Predictions of a model fitted to DFT for possibly hypothetical materials (not calculations):

When monoclinic O6 Pt2 Zr1 (space group #12) is calculated with ML-HSE06, the estimated band gap is 3.0 eV.

When monoclinic Ag2 Al2 S5 Zn1 (space group #5) is calculated with ML-HSE06, the estimated band gap is 3.0 eV.

We ran ML-HSE06+D3 on SnSbSe2F (space group P21/m) and found that its estimated band gap is 1.0 eV.

We ran ML-HSE06 on Gd6W2O15 (space group Ccc2) and found that its estimated band gap is 4.2 eV.

When tetragonal Bi5 O4 Pt1 (space group #139) is calculated with ML-HSE06, the estimated band gap is 0.0 eV.

When Ra2SrTi3O9 (space group Cmm2) is calculated with ML-HSE06, the estimated band gap is 3.4 eV.

When triclinic Ca2 La1 S4 Y1 (space group #2) is calculated with ML-HSE06, the estimated band gap is 0.0 eV.

We ran ML-HSE06 on C7H15BrN2O (space group P21) and found that its estimated band gap is 6.2 eV.

When NdNi4B (space group Imma) is calculated with ML-HSE06 (remark: 4f levels left out), the estimated band gap is 0.0 eV.

We ran ML-HSE06 with spin-orbit coupling on Rb4SrO3 (space group R-3m) and found that its estimated band gap is 2.6 eV.

We ran ML-HSE06 on orthorhombic In2 S2 Se2 Sn1 (space group #65) and found that its estimated band gap is 0.3 eV.

When monoclinic C3 Hf2 In3 Nb4 (space group #15) is calculated with ML-HSE06, the estimated band gap is 0.0 eV.

When trigonal Ag1 Au6 Mg3 Sc1 Zn1 (space group #147) is calculated with ML-HSE06, the estimated band gap is 0.0 eV.

When tetragonal Ga1 In2 La1 N4 (space group #121) is calculated with ML-HSE06, the estimated band gap is 1.6 eV.

When trigonal As13 Fe2 Mn1 Pd2 (space group #164) is calculated with ML-HSE06, the estimated band gap is 0.0 eV.

When monoclinic Be2 Na9 Sb3 Te11 (space group #14) is calculated with ML-HSE06, the estimated band gap is 1.8 eV.